Rough figures, taken from calculations and perturbed at random

{"formula": "3C-carborundum", "sg": "F-43m", "case": "O(C)-B(Si) pair", "xc": "approximate DFT-HSE06", "association energy (energy cost of separating the pair) for neutral defects [eV]": 4.17}
{"formula": "monoclinic hafnium dioxide", "sg": "P21/c", "case": "V(O)-Ca(Hf) pair", "xc": "approximate DFT-HSE06", "ε(−/2−) − E_v [eV]": 4.77}
{"formula": "α-aluminium oxide", "case": "F(O)-C(O) pair", "xc": "approximate DFT-HSE06", "remark": "C_O–F_O(+7) has rearranged away from the named sites; C_O–F_O(+7) may not be converged; C_O(+6) may not be converged", "association energy (energy cost of separating the pair) for p-type limit, E_F = E_v [eV]": -1.86}
{"formula": "wurtzite gallium(III) nitride", "sg": "P63mc", "case": "F(i)-C(N) pair", "xc": "approximate DFT-HSE06", "remark": "C_N–F_i(+1) can rearrange into a lower defect; the host may rearrange around C_N–F_i(+1); C_N–F_i can rearrange into a lower defect", "ε(+/0) − E_v [eV]": 0.77}
{"formula": "β-Si3N4", "sg": "P63/m", "case": "C on Si's site next to O on N's site", "xc": "approximate DFT-HSE06", "remark": "the host may rearrange around O_N(0)", "association energy (energy cost of separating the pair) for neutral defects [eV]": 3.04}
{"formula": "c-elemental silicon", "case": "C(i)-B(Si) pair", "xc": "approximate DFT-HSE06", "association energy (energy cost of separating the pair) for p-type limit, E_F = E_v [eV]": 1.65}
{"formula": "α-quartz silicon dioxide", "case": "Cu(i)-C(O) pair", "xc": "approximate DFT-HSE06", "ε(+/0) − E_v [eV]": 3.17}
{"formula": "monoclinic gallia", "case": "V(O)-Ge(Ga) pair", "xc": "approximate DFT-HSE06", "remark": "Ge_Ga–v_O(+3) has rearranged away from the named sites", "association energy (energy cost of separating the pair) for Fermi level at the host's own trapped hole's level [eV]": -0.63}